Estimated by a model fitted to DFT

| Formula | Space group | System | Method | Remark | Result |
|---|---|---|---|---|---|
| polar orthorhombic hafnium(IV) oxide | #29 | vacancy-assisted diffusion of substitutional Lu on Hf sites, -5 charge state | ML-r²SCAN | - | migration barrier 2.94 eV |
| alpha-quartz silicon(IV) oxide | - | O-K pair (O$_{i}$–K$_{Si}$) | ML-estimated HSE | shallow levels aren't counted | charge-state transition level (-1/-2) referenced to the VBM 3.73 eV |
| cubic Sc2O3 | Ia-3 | Zr on Sc's site next to interstitial N | estimated HSE | - | E$_{bind}$ (Zr$_{Sc}$[+1] + N$_{i}$[+3] ⇌ (Zr$_{Sc}$–N$_{i}$)[+4], energy released on pairing) -0.46 eV |
| bixbyite In2O3 | Ia-3 | K on In's site next to Zn on In's site | ML-HSE | shallow levels aren't counted | charge-state transition level (-2/-3) referenced to the VBM 1.98 eV |
| cubic C (carbon) | #227 | Ni-Pt pair (Ni$_{i}$–Pt$_{C}$) | ML-estimated HSE | shallow levels aren't counted | acceptor ionization energy (0/-1) 3.16 eV |
| 3C-carborundum | - | O-Mg pair (O$_{i}$–Mg$_{Si}$) | ML-estimated HSE | - | E$_{bind}$ (neutral defects, energy released on pairing) 1.58 eV |
| wurtzite AlN | P63mc | vacancy of Al next to a vacancy of Al | estimated HSE | - | E$_{bind}$ (V$_{Al}$[-1] + V$_{Al}$[0] ⇌ (V$_{Al}$–V$_{Al}$)[-1], energy released on pairing) 0.78 eV |
| m-zirconium(IV) oxide | - | Sn-Al pair (Sn$_{Zr}$–Al$_{Zr}$) | estimated HSE | - | E$_{bind}$ (Fermi level at the host's own trapped hole's level, energy released on pairing) 0.15 eV |